ML-r2SCAN+rVV10 with HSE06 band edges gives P63/mmc TaS2(0001) on P42/mnm SnO2(100) (remark: this method failed a lab check) a barrier height ΦBn of 0.25 eV. ML-r2SCAN+rVV10 with HSE06 band edges predicts that tantalum nitride (11-20) (P-6m2) on top of cubic germanium telluride (111) (remark: this method failed a lab check) has a barrier height ΦBn of 0.23 eV. ML-r2SCAN+rVV10 with HSE06 band edges gives Fm-3m Ag(100) on R-3m RbNdSe2(10-14) (remark: this method failed a lab check; 4f levels left out) a barrier height ΦBn of 0.62 eV. ML-r2SCAN+rVV10 with HSE06 band edges gives Ta2Ni(101) on top of zinc metasilicate (110) (remark: this method failed a lab check) a barrier height ΦBn of 1.60 eV. ML-r2SCAN+rVV10 with HSE06 band edges gives copper dialuminide (101) on top of nickel bromide (0001) (remark: this method failed a lab check) a barrier height ΦBn of 1.11 eV. ML-r2SCAN+rVV10 with HSE06 band edges gives potassium(100) on top of thallium chloride (100) (remark: this method failed a lab check) a barrier height ΦBn of -0.28 eV. ML-r2SCAN+rVV10 with HSE06 band edges predicts that Pnnm CrB4(100) on Fm-3m KH(100) (remark: this method failed a lab check) has a barrier height ΦBn of 0.89 eV. ML-r2SCAN+rVV10 with HSE06 band edges gives Ba3SnO(110) on top of lithium telluride (110) (remark: this method failed a lab check) a barrier height ΦBn of 0.41 eV.